Estimated by a model fitted to DFT

3C-SiC [F4̄3m, #216], interstitial hafnium diffusion, +2 charge state / ML-predicted DFT-HSE06 / migration barrier: 1.94 eV